Surrogate-model predictions

| Formula | Space group | System | Theory | Complex binding energy ((V_O–vanadiumᵢ)[+] from V_O[+] + vanadiumᵢ[0], positive if bound) [eV] |
|---|---|---|---|---|
| hexagonal lanthanum(III) oxide | P3̄m1 | pair made of a vacancy on the O sublattice and an interstitial vanadium atom | ML-HSE06 | 0.81 |